These calculated values have been blurred a little, so none is exact

approximate hybrid DFT (HSE06) gives Cd on In's site next to Se on P's site in zinc-blende InP (space group F-43m) a binding energy (Cd_{In} (q = -1) + Se_{P} (q = +1) ⇌ (Cd_{In}–Se_{P}) (q = 0), isolated defects minus complex) of 0.54 eV.
approximate hybrid DFT (HSE06) gives a pair made of substitutional O on the N site and a vacancy on the B sublattice in boron nitride (space group F-43m) a binding energy (neutral pair from neutral constituents, isolated defects minus complex) of 6.26 eV.